Estimated by a model fitted to DFT

cubic TbHg(110)/bcc Na(110) junction | estimated r2SCAN+rVV10 | W$_{sep}$ 1.1 J/m²
cubic ScPt(111)/hexagonal Sc$_5$Si$_3$(0001) junction | estimated r2SCAN+rVV10 | W$_{sep}$ 3.6 J/m²
hexagonal Ta$_2$GaC(0001)/tetragonal YSi$_2$(001) junction | estimated r2SCAN+rVV10 | W$_{sep}$ 4.3 J/m²
tetragonal Sn(101)/trigonal TiS$_2$(0001) junction | estimated r2SCAN+rVV10 (remark: this method failed a lab check: work of separation) | W$_{sep}$ 0.8 J/m²
cubic Mo$_3$Ge(100)/fcc Al(111) junction | estimated r2SCAN+rVV10 | W$_{sep}$ 3.8 J/m²
Pm-3n V3Si(110) on Im-3m Mo(100) | estimated r2SCAN+rVV10 | W$_{sep}$ 6.2 J/m²
hexagonal NbSe$_2$(0001)/orthorhombic CsS(011) junction | estimated r2SCAN+rVV10 (remark: this method failed a lab check: work of separation) | W$_{sep}$ 0.4 J/m²
cubic BaMoO$_3$(100)/cubic Rb$_2$S(111) junction | estimated r2SCAN+rVV10 (remark: this method failed a lab check: work of separation) | W$_{sep}$ 0.5 J/m²
tetragonal NbP(101)/hexagonal Hf$_5$Al$_3$N(10$\bar{1}$1) junction | estimated r2SCAN+rVV10 | W$_{sep}$ 3.6 J/m²
trigonal TiTe$_2$(0001)/rhombohedral Pd$_{20}$Te$_7$(11$\bar{2}$0) junction | estimated r2SCAN+rVV10 | W$_{sep}$ 0.9 J/m²
rhombohedral ZnPdF$_6$(0001)/α-Cr$_2$O$_3$(0001) junction | estimated r2SCAN+rVV10 | W$_{sep}$ 1.5 J/m²
cubic Cu$_3$Au(100)/TiO$_2$(100) [P4$_2$/mnm] junction | estimated r2SCAN+rVV10 (remark: this method failed a lab check: work of separation) | W$_{sep}$ 1.1 J/m²
hexagonal Zn(0001)/cubic LaCd(110) junction | estimated r2SCAN+rVV10 | W$_{sep}$ 1.9 J/m²
Nb(110)/Sr-terminated SrVO$_3$(001) | estimated r2SCAN+rVV10 (remark: this method has passed no lab check, and failed one on pairs that react) | W$_{sep}$ 1.8 J/m²
cubic HfB$_{12}$(100)/fcc Rh(111) junction | estimated r2SCAN+rVV10 | W$_{sep}$ 5.1 J/m²
fcc Au(111)/tetragonal YPO$_4$(110) junction | estimated r2SCAN+rVV10 (remark: this method failed a lab check: work of separation) | W$_{sep}$ 0.6 J/m²
rock-salt InTe(110)/cubic FeRh(110) junction | estimated r2SCAN+rVV10 | W$_{sep}$ 2 J/m²
Rh(111)/ReB$_2$(10$\bar{1}$0) | estimated r2SCAN+rVV10 (remark: this method has passed no lab check, and failed one on pairs that react) | W$_{sep}$ 5.2 J/m²
tetragonal Nb$_4$N$_5$(001)/cubic ZrC(100) junction | estimated r2SCAN+rVV10 | W$_{sep}$ 2.4 J/m²
tetragonal PbTiO$_3$(100)/rhombohedral Sb$_2$Te$_3$(0001) junction | estimated r2SCAN+rVV10 | W$_{sep}$ 0.4 J/m²
P63/mmc Ti2AlN(0001) on I4/mmm NbPd3(001) | estimated r2SCAN+rVV10 | W$_{sep}$ 5.1 J/m²
I4/m Ta4N5(001) on Cmcm TiSi2(010) | estimated r2SCAN+rVV10 | W$_{sep}$ 3.2 J/m²
tetragonal CuAlS$_2$(101)/rhombohedral BaTiF$_6$(11$\bar{2}$0) junction | estimated r2SCAN+rVV10 | W$_{sep}$ 0.5 J/m²
cubic YZn(100)/CsCl-type TbZn(100) junction | estimated r2SCAN+rVV10 | W$_{sep}$ 3.1 J/m²
I4/m Hf5Te4(110) on Pnna BiTaO4(010) | estimated r2SCAN+rVV10 (remark: this method failed a lab check: work of separation) | W$_{sep}$ 0.7 J/m²
Cu3Au(111) on ZrO2(100) (polar orthorhombic hafnia structure) | estimated r2SCAN+rVV10 (remark: this method failed a lab check: a work of adhesion's change between two substrates) | W$_{sep}$ 0.8 J/m²
β-Mo$_2$N(101)/cubic YMg(100) junction | estimated r2SCAN+rVV10 | W$_{sep}$ 3.4 J/m²
orthorhombic Nb$_2$C(201)/hexagonal NbSe$_2$(0001) junction | estimated r2SCAN+rVV10 | W$_{sep}$ 2.1 J/m²
hexagonal Li$_3$P(0001)/tetragonal HfO$_2$(101) junction | estimated r2SCAN+rVV10 | W$_{sep}$ 0.8 J/m²
orthorhombic Nb$_3$B$_4$(001)/tetragonal AgGaSe$_2$(110) junction | estimated r2SCAN+rVV10 (remark: this method failed a lab check: work of separation) | W$_{sep}$ 2.5 J/m²
orthorhombic Sb$_2$Se$_3$(101)/trigonal CaMg$_2$As$_2$(10$\bar{1}$1) junction | estimated r2SCAN+rVV10 | W$_{sep}$ 0.5 J/m²
cubic TiW(110) [bcc (110)]/antiperovskite K$_3$AuO(110) junction | estimated r2SCAN+rVV10 (remark: this method failed a lab check: work of separation) | W$_{sep}$ 1.4 J/m²